# Surrogate-model predictions

ML-r²SCAN predicts that WNb3 [Fm-3m] has a lattice vibrational free energy at 100 K of 24.2 meV atom⁻¹.
ML-r2SCAN+rVV10 shifted to the HSE06 gap gives TlZrSe2Cl [P21/m] a real part of the complex refractive index at 589 nm of 3.28.
ML-HSE06 gives LaAuO [R-3m] an estimated direct band gap with SOC of 1.50 eV.
ML-r²SCAN gives Ca3Mg12BiRh [C2/m] a 450 nm reflectance of 67.4 %.
ML-r²SCAN predicts that Y2Cu7 [R-3m] has a CIELAB lightness of 81.3.
ML-r²SCAN predicts that La2BaRhZn4 [Amm2] has a single-crystal elastic constant C12 of 49 GPa.
ML-r²SCAN gives Fe16Si7AsP16 [I4mm] a Pugh ratio (K/G) of 1.29.
ML-r2SCAN+rVV10 gives Al2Se2As [C2/m] a single-crystal elastic constant C66 of 14.3 GPa.